Estimates, from a fitted model

Columns: ML-estimated bulk modulus [GPa]; ML-estimated thermal conductivity k [W/(m K)]; ML-estimated formation enthalpy [eV atom⁻¹]; ML-estimated atomic volume Ω [Å³]; ML-estimated Young's modulus E [gigapascals]
HZnVO4 = 79, 1.94, -1.95, 10.92, 92
PO2 = 25, 5.0, -2.17, 13.53, 43.7
RbHg4P3 (No. 123) = 31, 1.09, -0.13, 25.2, 33.4
Cd2Ge = 59, 12.1, 0.01, 22.7, 66
Mo2Ga2Ta = 200, 13.6, -0.24, 15.52, 259
Ge2IO = 26, 2.15, -0.74, 25.1, 38.0
PrNi0.7505Zr0.0395Bi1.98 = 73, 8.6, -0.67, 25.8, 80
ZnSe4 = 25, 1.19, -0.27, 25.5, 37.2
SrZnAsF = 62, 2.32, -2.05, 19.33, 83
SbCoRuO6 = 190, 8.8, -1.34, 10.81, 212
Mn4CoCu3O12 = 180, 3.86, -1.52, 9.51, 195
TiTbInC = 110, 18.7, -0.63, 17.79, 160
LaSi12Ru4 = 170, 6.3, -0.49, 14.94, 247
Si2Sn = 74, 35.3, 0.04, 24.1, 110
Ir0.58Os0.42 = 370, 84, -0.03, 14.02, 580
Ba0.54Na0.46Ca0.54Zr2Mn0.46O6 = 150, 2.00, -3.39, 12.98, 204